| compound | functional | remark | static dielectric constant ε0 |
|---|---|---|---|
| glassy Si30.4Ti4.5O55.3N9.8 | ML-DFT-r2SCAN | a learned potential made the glass | 5.4 |
| amorphous Sn65In13Al13Ga9 oxide | ML-DFT-r2SCAN | a learned potential made the glass | 14 |
| glassy germanium-antimony-tellurium (4 at.% Ge, 20 at.% Sb and 76 at.% Te) | ML-DFT-r2SCAN | a learned potential made the glass | 42 |
| amorphous In54Si30Ga16 oxide | ML-DFT-r2SCAN | a learned potential made the glass | 11 |
| amorphous Bi63Ta37 oxide | ML-DFT-r2SCAN | a learned potential made the glass | 27 |
| amorphous Sn57As40W3 oxide | ML-DFT-r2SCAN | a learned potential made the glass | 12 |
| glassy Hf/La-doped TiO2 (17 cation % Hf and 6 cation % La) | ML-DFT-r2SCAN | a learned potential made the glass | 29 |
| amorphous S49Zn41In6Al4 oxide | ML-DFT-r2SCAN | a learned potential made the glass | 8 |
| glassy In-Si-Te-O (cation ratio In:Si:Te = 44:33:23) | ML-DFT-r2SCAN | a learned potential made the glass | 11 |
| glassy In-Sn-Hf-O (cation ratio In:Sn:Hf = 55:38:7) | ML-DFT-r2SCAN | a learned potential made the glass | 16 |
| glassy Si-doped WO3 (21 cation % Si) | ML-DFT-r2SCAN | a learned potential made the glass | 9 |
| amorphous Sr42La30Zr15Nb13 oxide | ML-DFT-r2SCAN | a learned potential made the glass | 19 |
| glassy (Ga0.71La0.22In0.07)2O3 | ML-DFT-r2SCAN | a learned potential made the glass | 15 |
| glassy B-Si-Zr-O (cation ratio B:Si:Zr = 43:30:27) | ML-DFT-r2SCAN | a learned potential made the glass | 7.1 |
| glassy Sn-Al-Zn-In-O (cation ratio Sn:Al:Zn:In = 32:26:25:17) | ML-DFT-r2SCAN | a learned potential made the glass | 13 |
| amorphous In40Ag27Mg22Zn11 oxide | ML-DFT-r2SCAN | a learned potential made the glass | 15 |
| glassy Zn-W-Ge-O (cation ratio Zn:W:Ge = 64:21:15) | ML-DFT-r2SCAN | a learned potential made the glass | 12 |
| amorphous Si83Al9B8 oxynitride with 46% N | ML-DFT-r2SCAN | a learned potential made the glass | 6.1 |
| glassy germanium-selenium (24 at.% Ge and 76 at.% Se) | ML-DFT-r2SCAN | a learned potential made the glass | 8 |
| glassy Hf-Si-Ta-La-O (cation ratio Hf:Si:Ta:La = 61:16:16:7) | ML-DFT-r2SCAN | a learned potential made the glass | 16 |
| glassy Si-La-Mg-O (cation ratio Si:La:Mg = 44:42:14) | ML-DFT-r2SCAN | a learned potential made the glass | 14 |
| glassy Zn-P-Sn-Zr-O (cation ratio Zn:P:Sn:Zr = 61:19:14:6) | ML-DFT-r2SCAN | a learned potential made the glass | 12 |
| amorphous Sb29Zr45C26 at 2.361 g/cm³ | ML-DFT-r2SCAN | a learned potential made the glass | 20 |
| glassy Zr27.8Hf8.3O47.3N16.6 | ML-DFT-r2SCAN | a learned potential made the glass | 26 |
| glassy hafnium-tellurium-selenium (9 at.% Hf, 54 at.% Te and 37 at.% Se) | ML-DFT-r2SCAN | a learned potential made the glass | 27 |
| glassy In-Zn-Si-Sn-O (cation ratio In:Zn:Si:Sn = 43:42:9:6) | ML-DFT-r2SCAN | a learned potential made the glass | 14 |
| glassy Zr28Hf3.9Si2.2Te1.8O48.7N15.4 | ML-DFT-r2SCAN | a learned potential made the glass | 25 |
| glassy gallium-selenium-sulfur (35 at.% Ga, 53 at.% Se and 12 at.% S) | ML-DFT-r2SCAN | a learned potential made the glass | 11 |
| glassy Hf-Mg-Sn-O (cation ratio Hf:Mg:Sn = 69:19:12) | ML-DFT-r2SCAN | a learned potential made the glass | 17 |
| amorphous Si38Al35Ca27 oxide | ML-DFT-r2SCAN | a learned potential made the glass | 8 |
| amorphous Al43B30Si27 oxynitride with 59% N | ML-DFT-r2SCAN | a learned potential made the glass | 8 |
| glassy Sn-Si-Ga-O (cation ratio Sn:Si:Ga = 63:27:10) | ML-DFT-r2SCAN | a learned potential made the glass | 11 |